A fitted model's guesses for materials that may not exist (not first-principles results).

We ran ML-HSE06+SOC on the AlSb0.9375P0.0625–In0.125Al0.875As0.1875Sb0.8125 heterointerface on a (110) AlAs0.125Sb0.875 substrate (remark: this method failed a lab check) and found that its valence band offset ΔEv (positive if lower in In0.125Al0.875As0.1875Sb0.8125) is -0.01 eV.

We ran ML-HSE06+SOC on In0.4375Al0.0625Ga0.5P/AlAs0.1875P0.8125 on GaAs(001) (remark: this method failed a lab check) and found that its valence band offset ΔEv (positive if lower in AlAs0.1875P0.8125) is 0.31 eV.